The numbers that follow are not calculations or measurements: all are machine-learned estimates of what the specified method would give. Some random noise has been added.

According to ML-predicted HSE06, the binding energy of the complex (energy released on pairing) for neutral defects for a defect pair of an interstitial Fe atom and an interstitial Au atom in MgO (Fm-3m) equals 5.4 eV.
The predicted complex binding energy (sum of the two neutral formation energies minus that of the neutral pair) for a single Si atom replacing S directly beside a single Sb atom replacing S in 1L WS2, using ML-predicted HSE06, is about 0.8 eV.
As for a Cr–Zr defect pair (Cr(i)–Zr(i)) in HZO (Pc, chemically ordered alloy), the pair binding energy for neutral pair from neutral constituents (positive = bound) with ML-predicted HSE06 comes out at 0.7 eV.
If ML-predicted HSE06 is used for P on Si's site next to interstitial Zn in ZrSiO4 (I41/amd), the resulting binding energy of the complex for neutral pair from neutral constituents (isolated defects minus complex) is about 0.3 eV.
ML-predicted HSE06 | an interstitial Ag atom adjacent to an interstitial Mn atom in cadmium telluride (CdTe) | complex binding energy (> 0 is attractive) for neutral defects | about 0.9 eV
The ML-predicted HSE06 prediction for the association energy (neutral defects, positive means attraction) of a defect pair of a Fe interstitial defect and a Li dopant on a Mg site in B1 MgO is 7.1 eV.
What does ML-predicted HSE06 give for the pair binding energy (> 0 is attractive) for neutral pair from neutral constituents of a scandium–tellurium defect pair (ScTi–TeO) in anatase titanium dioxide (I4$_{1}$/amd)? 1.34 eV.
In the case of the W(La)–V(O) pair in rhombohedral LaAlO3, the pairing energy (positive = bound) for neutral defects from ML-predicted HSE06 is 0.88 eV.
Turning to interstitial Li next to interstitial Nb in cubic Sc2O3 (Ia-3), the ML-predicted HSE06 pairing energy (energy released on pairing) for neutral defects amounts to 0.7 eV.
The ML-predicted HSE06 data give the association energy (neutral defects, positive means attraction) for Br on Se's site next to interstitial N in 2H-WSe2 (P63/mmc) as 1.09 eV.
In this work, the neutral-state binding energy for 1L MoTe2 containing substitutional Hf on the Te site and one Zr atom adsorbed on the sheet as nearest neighbours at the ML-predicted HSE06 level is 1.2 eV.
Result for O on C's site next to P on Si's site in 3C-SiC (F-43m), ML-predicted HSE06 level, Eb (positive if bound) for neutral defects: 1.05 eV.
Modelling a complex of a Ga-for-Mg substitution and a Se-for-O substitution (Ga_Mg–Se_O) in rock-salt magnesium monoxide with ML-predicted HSE06, one finds that the association energy (neutral defects, isolated defects minus complex) is about 0.14 eV.
Estimated pairing energy (energy cost of separating the pair) for neutral pair from neutral constituents for Co on N's site next to Li on Si's site in Si2N2O (Cmc21) (ML-predicted HSE06): about 4.65 eV.
The binding energy (positive if they attract) (between neutral defects) for Se on O's site next to interstitial B in rhombohedral LaAlO3 (R-3c), according to ML-predicted HSE06, is 0.5 eV.
The predicted binding energy for neutral defects (positive if bound) for H on O's site next to interstitial Sc in MgO (Fm-3m), using ML-predicted HSE06, is about 3.3 eV.
The table lists the ML-predicted HSE06 Eb (positive = bound) for neutral defects for the (Se_{O}–Ti_{i}) defect complex in sinoite (Si2N2O) as 0.3 eV.
